These calculated values have been blurred a little, so none is exact

4H-SiC (space group P63mc), Ti on Si's site next to interstitial C; approximate HSE06 hybrid DFT; binding energy (positive if they attract) (Ti_Si(0) + C_i(-1) → Ti_Si–C_i(-1)) 1.5 eV
hexagonal La2O3 (space group P-3m1), germanium–fluorine defect pair (Ge_{La}–F_{O}); approximate HSE06 hybrid DFT (remark: the host may rearrange around F_O–Ge_La(-2)); binding energy (positive if they attract) (F_O(+1) + Ge_La(-3) → F_O–Ge_La(-2)) 0.22 eV
alpha-quartz SiO2 (space group P3_221), sodium–nitrogen defect pair (Na_{i}–N_{O}); approximate HSE06 hybrid DFT; transition level above valence band (+1/0) 2.5 eV
HfZrO4 (space group Pc), yttrium–aluminum defect pair (Y_{Hf}–Al_{Zr}), ordered alloy; approximate HSE06 hybrid DFT; transition level above valence band (0/-2) 1.37 eV